# Machine-learning estimates for materials that may not exist (not first-principles results)

* Ge2SeS [P21/m], Ga on Ge's site: ML-DD-RSH-CAM (remark: further charges may be stable) transition level above valence band (0/-1) 0.53 eV
* cubic barium magnesium tungstate [Fm-3m], Hf(Ba) center: ML-DD-RSH-CAM (remark: further charges may be stable) transition level above valence band (0/-1) 5.20 eV
* tetragonal copper aluminum disulfide [I-42d], N(S) center: ML-HSE06 (remark: further charges may be stable) transition level above valence band (0/-1) 0.75 eV
* monoclinic CaTi2O5 [C2/m], Al(Ti) center: ML-r2SCAN with HSE06 band edges (remark: further charges may be stable) transition level above valence band (0/-1) 0.99 eV
* monoclinic CsRbSiTeS2 [C2/m], Vac(Te) center: ML-r2SCAN+rVV10 with HSE06 band edges (remark: further charges may be stable) transition level above valence band (0/-1) 2.92 eV
* α-NaFeO2-type KBiSe2, Bi(Se) center: ML-r2SCAN+rVV10 with HSE06 band edges (remark: further charges may be stable) transition level above valence band (0/-1) 0.81 eV
* rhombohedral KSbTe2 [R-3m], N(Te) center: ML-HSE06 (remark: further charges may be stable) transition level above valence band (0/-1) 0.13 eV
* orthorhombic calcium pentafluoroaluminate [P212121], Vac(F) center: ML-HSE06 (remark: further charges may be stable) transition level above valence band (0/-1) 8.25 eV
* tetragonal Ca2ZnN2 [I4/mmm], Mn(Zn) center: ML-r2SCAN with HSE06 band edges (remark: further charges may be stable) transition level above valence band (0/-1) 1.13 eV
* Bi2Te3 [R-3m], Sb on Te's site: ML-HSE06 (remark: further charges may be stable) transition level above valence band (0/-1) 0.00 eV
* monoclinic Ba3In2P4 [C2/c], Vac(P) center: ML-HSE06 (remark: further charges may be stable) transition level above valence band (0/-1) 1.09 eV
* orthorhombic Gd4O5 [Fddd], Vac(O) center: ML-HSE06 (remark: further charges may be stable) transition level above valence band (0/-1) 1.21 eV
* orthorhombic Al6CrAsSe10 [Pmn21], Vac(Al) center: ML-HSE06 (remark: further charges may be stable) transition level above valence band (0/-1) 0.61 eV
* Ba2SrO3 [Immm], Li on Sr's site: ML-r2SCAN with HSE06 band edges (remark: further charges may be stable) transition level above valence band (0/-1) 0.52 eV
* tetragonal BeCN2 [I-42d], Cu(Be) center: ML-HSE06 (remark: further charges may be stable) transition level above valence band (0/-1) 2.20 eV
* monoclinic Na7AgPd4Te7Se [Cm], Vac(Se) center: ML-HSE06 (remark: further charges may be stable) transition level above valence band (0/-1) 0.99 eV